Surrogate-model predictions

{"compound": "2H-MoS2", "space_group": "P63/mmc", "system": "first-neighbour pair formed by an empty S lattice site and an interstitial Cl atom", "method": "ML-HSE06", "remark": "shallow levels aren't counted", "position of the 0/-1 level above the VBM [eV]": 0.86}
{"compound": "germanium", "system": "Pd substituting for Ge directly beside S occupying one Ge site", "method": "ML-HSE06", "fixed-charge binding energy (q = -1) [eV]": 1.27}